Machine-learning estimates, not calculations

| compound | method | remark | result |
|---|---|---|---|
| rock-salt TbAs(100)/cubic HoTe(100) interface | ML-r2SCAN+rVV10 | - | work of interfacial separation 1.4 J m⁻² |
| Cu(001) on PbWO4(101) (scheelite structure) | ML-r2SCAN+rVV10 | this method failed a lab check: a work of adhesion's change between two substrates | work of separation (WoS) 0.7 J m⁻² |
| C2/m Gd3BiO3(100) on Pm-3m SrTiO3(100) | ML-r2SCAN+rVV10 | - | work of interfacial separation 1.8 J m⁻² |
| Fm-3m HoTe(100) on I4/mmm ZrH2(101) | ML-r2SCAN+rVV10 | - | work of interfacial separation 1.2 J m⁻² |
| Sr(001) on TaSi2(0001) (C40 structure) | ML-r2SCAN+rVV10 | this method has passed no lab check, and failed one on pairs that react | work of separation (WoS) 1.9 J m⁻² |
| hexagonal Ti3Se4(10-10)/MAX-phase Zr2InN(10-10) interface | ML-r2SCAN+rVV10 | - | work of interfacial separation 1.1 J m⁻² |
| P21/c Pd7Se2(001) on I-42d CuGaS2(110) | ML-r2SCAN+rVV10 | this method failed a lab check: work of separation | work of interfacial separation 1.3 J m⁻² |
| tetragonal NbPd3(001)/cubic Cu3TaS4(110) interface | ML-r2SCAN+rVV10 | this method failed a lab check: work of separation | work of interfacial separation 2 J m⁻² |
| Pc Ag2ZnSiS4(010) on P6/mmm Li3N(11-20) | ML-r2SCAN+rVV10 | - | work of interfacial separation 1.6 J m⁻² |
| cubic V3Sb(110)/tetragonal CuInSe2(110) interface | ML-r2SCAN+rVV10 | this method failed a lab check: work of separation | work of interfacial separation 3 J m⁻² |
| Cd(0001) coating on α-MoB-structured MoB(110) | ML-r2SCAN+rVV10 | this method has passed no lab check, and failed one on pairs that react | work of separation (WoS) 1.9 J m⁻² |
| cubic ThN(111)/cubic Cu3Au(100) interface | ML-r2SCAN+rVV10 | - | work of interfacial separation 3.2 J m⁻² |
| orthorhombic Nb2C(011)/monoclinic BaBiO3(001) interface | ML-r2SCAN+rVV10 | this method failed a lab check: work of separation | work of interfacial separation 4.1 J m⁻² |
| P4/mmm SrNb4O6(001) on R-3m KDyS2(0001) | ML-r2SCAN+rVV10 | this method failed a lab check: work of separation | work of interfacial separation 0.5 J m⁻² |
| Cmmm Nb5B6(010) on P3221 SiO2(10-10) | ML-r2SCAN+rVV10 | this method failed a lab check: work of separation | work of interfacial separation 3.5 J m⁻² |
| orthorhombic Si2N2O(110)/cubic Ca3BiN(110) interface | ML-r2SCAN+rVV10 | - | work of interfacial separation 1.5 J m⁻² |
| Pm-3m BaSnO3(110) on R-3m NaTmS2(10-14) | ML-r2SCAN+rVV10 | - | work of interfacial separation 0.9 J m⁻² |
| Na(110) coating on Sc-terminated aluminium diboride-structured ScB2(11−21) | ML-r2SCAN+rVV10 | this method has passed no lab check, and failed one on pairs that react | work of separation (WoS) 0.8 J m⁻² |
| 1T-PtTe2(0001)/anti-ThCr2Si2-type Gd2BiO2(101) interface | ML-r2SCAN+rVV10 | - | work of interfacial separation 0.7 J m⁻² |
| cubic YIr2(111)/MoSi2-type TaNi2(112) interface | ML-r2SCAN+rVV10 | - | work of interfacial separation 4.9 J m⁻² |
| hexagonal La(0001)/X1-La2SiO5(010) interface | ML-r2SCAN+rVV10 | this method failed a lab check: work of separation | work of interfacial separation 1.1 J m⁻² |
| tetragonal BaSe3(001)/cubic MgS(100) interface | ML-r2SCAN+rVV10 | - | work of interfacial separation 0.3 J m⁻² |
| fcc Ni(110)/fcc Co(111) interface | ML-r2SCAN+rVV10 | - | work of interfacial separation 3.9 J m⁻² |
| tetragonal K2PdCl4(201)/rosiaite-type PbSb2O6(10-11) interface | ML-r2SCAN+rVV10 | - | work of interfacial separation 0.4 J m⁻² |
| V(110) coating on Si-terminated FeSi-structured CoSi(111) | ML-r2SCAN+rVV10 | this method has passed no lab check, and failed one on pairs that react | work of separation (WoS) 4.9 J m⁻² |
| trigonal PtSe2(0001)/orthorhombic SrSn(010) interface | ML-r2SCAN+rVV10 | - | work of interfacial separation 1 J m⁻² |
| A15 Nb3Au(100)/cubic YN(100) interface | ML-r2SCAN+rVV10 | this method failed a lab check: work of separation | work of interfacial separation 2 J m⁻² |
| bcc Li(110)/cubic NdB6(111) interface | ML-r2SCAN+rVV10 | - | work of interfacial separation 1.5 J m⁻² |
| monoclinic Ta2Se3(10-1)/monoclinic ZnSiO3(110) interface | ML-r2SCAN+rVV10 | this method failed a lab check: work of separation | work of interfacial separation 0.6 J m⁻² |
| Ce(111) on ZrSi(210) (FeB structure) | ML-r2SCAN+rVV10 | this method has passed no lab check, and failed one on pairs that react | work of separation (WoS) 2.7 J m⁻² |
| cubic LaTe(100)/cubic ScF3(100) interface | ML-r2SCAN+rVV10 | this method failed a lab check: work of separation | work of interfacial separation 0.7 J m⁻² |
| Fd-3m LuIr2(110) on Pm-3m NdHg(110) | ML-r2SCAN+rVV10 | - | work of interfacial separation 3.5 J m⁻² |